Values estimated by a neural network for known or invented materials.

Crystal; Symmetry; System; Theory; Surface energy [J/m²]
CuNbMo2S6(102); No. 62; -; ML-r²SCAN+rVV10; 0.98
K3P6N11; P4132; (221) surface; ML-r2SCAN; 1.39
lead iodide(10-17); No. 166; -; ML-r²SCAN+D4; 0.16
Sc2S; P-3m1; (02-21) surface; ML-r2SCAN; 1.01
Zr3Sn2Ge4O18(001); No. 12; -; ML-r2SCAN; 1.16
CuMoPt(100); No. 44; -; ML-r2SCAN; 2.37
Ta2Cr3B4Te2C3(001); No. 10; -; ML-r2SCAN; 0.05
K2NaTl3Ga6Te9; R3; (01-12) surface; ML-r²SCAN+rVV10; 0.39
In7AlSb8; F-43m; (100) surface; ML-r2SCAN; 0.59
CdZn3S4(111); No. 29; -; ML-r²SCAN+rVV10; 0.66
Cu2Cr3TiSe8(01-15); No. 166; -; ML-r2SCAN; 0.65
Be12As7P2(011); No. 1; -; ML-r2SCAN; 0.55
Tc2MgCl; C2/m; (001) surface; ML-r²SCAN+rVV10; 0.18
LaB2(10-12); No. 191; -; ML-r²SCAN+rVV10; 1.38
GaTi(010); No. 65; -; ML-PBEsol; 1.68
Ba6CuSi2(10-10); No. 189; -; ML-r2SCAN; 0.38
Sc2Zr2O7(20-1); No. 12; -; ML-r2SCAN; 1.09
Cd3Zn5F16; P2/m; (120) surface; ML-r²SCAN+rVV10; 0.68
BiTa3O9(10-2); No. 11; -; ML-r2SCAN; 0.84
NiWSiO6(103); No. 141; -; ML-r2SCAN; 0.99
Ti6AuSb2(10-11); No. 189; -; ML-r2SCAN; 1.68
CdHgGaS3; Cm; (100) surface; ML-r²SCAN+rVV10; 0.47
Tb2AgTaReIr3; Pmm2; (101) surface; ML-r2SCAN; 1.87
copper(II) chloride(211); No. 88; -; ML-r²SCAN+rVV10; 0.27